Neural-network predictions for materials that may not exist (not simulated directly)

LiMgTi2TaC2O3 (P21/m), (10-3) surface by ML-r2SCAN → work function 3.20 eV